Estimates, from a fitted model

For each compound: ML-estimated band gap [eV]; ML-estimated thermal conductivity [W/(m K)]
K3FeTe3: 1.29 0.91
LiISe2O7: 4.03 1.00
Hg₀.₆Br₀.₄TeI: 1.82 0.334
Cs₄Zn₄PdSe₈: 1.66 0.70
BaZn₃S₄: 3.43 1.62
Ca₃RuI₃: 1.45 0.73
Cs₂WCl₅.₆O₀.₄: 1.30 0.67
La2CuSnO6: 2.00 2.90
Tl₂Sn₀.₉Ge₀.₁Sb₂Te₆: 0.28 0.414
Mo3W3S8Br14: 1.52 1.42
Na0.99Li0.01BiTe2: 0.26 0.61
EuS₂: 1.57 2.52
Ta₆Sb₃PO₂₅: 4.00 3.26
KLuSiS₄: 3.62 1.52
CaAg₂O₂: 2.66 2.07
Zn₁.₇Ca₀.₃PN₃: 3.63 4.49
Sn₃MoO₆ (C2/c): 2.32 2.79
Na₀.₁Li₀.₉GaO₂: 5.38 8.5
K₀.₈Na₀.₂CdAs: 0.56 1.47
Cu2HfSe2S: 1.08 1.04
GaSb₀.₁₁As₀.₈₉: 1.10 13.2
TeP: 1.15 2.81
Ba₃Ag₂Ge₂S₈: 2.72 0.66
CdAgPS₄: 2.71 0.86